Machine-learning estimates, not calculations

{"compound": "monoclinic ZrO2", "system": "vacancy of O next to interstitial N", "method": "surrogate HSE06", "remark": "shallow levels aren't counted", "depth of the +4/+3 level below the CBM [eV]": 3.81}
{"compound": "monoclinic HfO2", "system": "diffusing Fe interstitials carrying total charge +2", "method": "estimated r2SCAN", "migration enthalpy [eV]": 3.45}
{"compound": "diamond cubic Si", "space_group": "Fd-3m", "system": "nearest-neighbour pair of one Zn atom in place of a host Si atom and the In_Si substitutional defect", "method": "ML-estimated HSE06", "complex binding energy for total charge 0 [eV]": 1.47}
{"compound": "wurtzite BeO", "system": "1NN complex of C on the Be sublattice with a single H interstitial", "method": "ML-predicted HSE06", "remark": "shallow levels aren't counted", "transition level above valence band (+3/+1) [eV]": 2.64}
{"compound": "wurtzite ZnO", "space_group": "P63mc", "system": "nearest-neighbour pair of one Y atom in place of a host Zn atom and Re occupying one Zn site", "method": "ML-predicted HSE06", "remark": "shallow levels aren't counted", "transition level below conduction band (+4/+3) [eV]": 1.86}
{"compound": "4H-SiC", "system": "vacancy-mediated vanadium diffusion on the Si sublattice, q = -1", "method": "ML-estimated HSE06 hybrid DFT", "migration barrier [eV]": 4.79}
{"compound": "α-quartz SiO2", "system": "complex of a Br atom occupying an O site and a Ga_O substitution", "method": "surrogate HSE06", "remark": "shallow levels aren't counted", "thermodynamic +3/+2 level above the valence band [eV]": 1}
{"compound": "tetragonal SrTiO3", "space_group": "I4/mcm", "system": "nearest-neighbour configuration of the As_Sr substitutional defect and O occupying one Sr site", "method": "ML-HSE06", "Fermi-level-dependent binding energy at mid-gap [eV]": 0.76}
{"compound": "InGaZnO4", "space_group": "P2/m", "system": "0 state of Ar interstitial, ordered crystalline", "method": "ML-estimated r2SCAN", "migration enthalpy [eV]": 0.98}
{"compound": "AlN", "system": "Cl_N + V_N complex in the +1 charge state, wurtzite", "method": "ML-predicted r2SCAN", "activation energy for migration [eV]": 4.91}
{"compound": "hexagonal La2O3", "space_group": "P-3m1", "system": "W occupying one La site immediately neighbouring Se at a site normally held by O", "method": "ML-estimated HSE06", "pair binding energy for a Fermi level at the conduction band's bottom [eV]": 1.2}
{"compound": "Si2N2O", "system": "vacancy-assisted Cl on N sites (with V_N) in charge state -1, orthorhombic", "method": "ML-estimated r2SCAN", "energy barrier for diffusion (excluding formation) [eV]": 4.69}
{"compound": "bulk 2H-WS2", "system": "Ge on the W sublattice as a nearest neighbour of a single Ta atom replacing W", "method": "surrogate HSE06", "pair binding energy for a Fermi level at mid-gap [eV]": -0.6}
{"compound": "HfSiO4", "space_group": "I41/amd", "system": "vacancy-assisted N on O sites (with V_O) [+3], zircon-type", "method": "surrogate HSE06", "migration barrier [eV]": 2.25}
{"compound": "bulk 2H-MoS2", "system": "Hf_Mo-Y_Mo complex", "method": "surrogate HSE06", "complex binding energy, Hf_Mo(-2) + Y_Mo(-1) → Hf_Mo–Y_Mo(-3) [eV]": -0.64}
{"compound": "β-Ga2O3", "system": "interstitial Cl next to interstitial Cu", "method": "ML-predicted HSE06", "remark": "shallow levels aren't counted", "+2/+1 level relative to the VBM [eV]": 2.36}
{"compound": "α-Al2O3", "space_group": "R-3c", "system": "Mg on Al's site next to interstitial vanadium (V, which isn't a vacancy)", "method": "ML-estimated hybrid DFT (HSE06)", "remark": "shallow levels aren't counted", "(1+/0) thermodynamic transition level below the conduction band edge [eV]": 3.44}
{"compound": "rutile GeO2", "system": "first-neighbour pair formed by Si occupying one Ge site and the Cl_i defect", "method": "ML-predicted HSE06", "binding energy evaluated at the conduction band's bottom [eV]": 0.3}
{"compound": "β-Si3N4", "system": "Ti on the Si site next to an extra, interstitial Cr atom", "method": "ML-predicted HSE06", "binding energy of the +2 complex [eV]": 0.52}
{"compound": "In2O3", "space_group": "Ia-3", "system": "diffusing Br interstitials with charge +3, bixbyite", "method": "ML-r2SCAN", "rate-limiting migration barrier [eV]": 1.48}
{"compound": "B1 MgO", "system": "N_O-Ni_Mg complex", "method": "ML-estimated HSE06", "remark": "shallow levels aren't counted", "thermodynamic charge transition level (-1/-2) from the valence band [eV]": 5.97}
{"compound": "BN", "space_group": "F-43m", "system": "W at a site normally held by B paired with a single As atom replacing B at nearest-neighbour distance", "method": "ML-predicted HSE06", "remark": "shallow levels aren't counted", "transition level for +4/+3 relative to the VBM [eV]": 1.4}
{"compound": "bulk 2H-WSe2", "system": "C at a W site next to substitutional Si on the Se sublattice", "method": "estimated HSE06", "pair binding energy for a Fermi level at the valence band's top [eV]": 1.04}
{"compound": "zinc-blende GaAs", "system": "N on As's site next to Ta on Ga's site", "method": "ML-predicted HSE06", "binding energy (Fermi level at the valence band's top) [eV]": -0.07}